# A fitted model's guesses for possibly hypothetical materials

With ML-r2SCAN meta-GGA, we obtain for amorphous Sb85Ta15 oxide (remark: a learned potential made the glass) an energy of formation (E_form) of -1.91 eV atom⁻¹.
With ML-r2SCAN meta-GGA, we obtain for SiTaOx glass (Si:Ta = 85:15) (remark: a learned potential made the glass) an energy of formation (E_form) of -2.93 eV atom⁻¹.
Calculations on Ti0.45Y0.22Sc0.16Si0.17Ox glass with ML-r2SCAN meta-GGA (remark: a learned potential made the glass) yield an energy of formation (E_form) of -3.23 eV atom⁻¹.
With ML-r2SCAN+D3, we obtain for Si–Sb–S glass (21 at.% Si, 5 at.% Sb and 74 at.% S) (remark: a learned potential made the glass) an energy of formation (E_form) of -0.40 eV atom⁻¹.
With ML-r2SCAN meta-GGA, we obtain for Sc0.38Si0.33Ti0.16Y0.13Ox glass (remark: a learned potential made the glass) an energy of formation (E_form) of -3.33 eV atom⁻¹.
With ML-r2SCAN meta-GGA, we obtain for Si0.7Sc0.3Ox glass (remark: a learned potential made the glass) an energy of formation (E_form) of -3.11 eV atom⁻¹.
With ML-r2SCAN meta-GGA, we obtain for silicon magnesium oxynitride glass (Si0.92Mg0.08O1.041N0.586) (remark: a learned potential made the glass) an energy of formation (E_form) of -2.14 eV atom⁻¹.
Calculations on Si0.74Y0.16La0.06Nb0.04Ox glass with ML-r2SCAN meta-GGA (remark: a learned potential made the glass) yield an energy of formation (E_form) of -3.09 eV atom⁻¹.